a crystalline TiVN₂/a-HfO₂ gate stack was studied in ML-r2SCAN (remark: a learned potential made the glass; this method failed a lab check), where its effective work function equals 3.88 eV.
Within ML-HSE06, LuGa₃O₆ (space group C2) is found to have an optical dielectric constant of 3.61.
The Se–S exchange defect in SnSeS (space group P3m1) (charge: 0) was studied in ML-r2SCAN, where its swap energy ΔE_swap for two nearby atoms equals 0.13 eV.
A neutral missing N atom in Zr₃WN₄ (space group I4̄3m) (N-rich) was studied in ML-r2SCAN, where its defect formation enthalpy ΔHf equals 1.25 eV.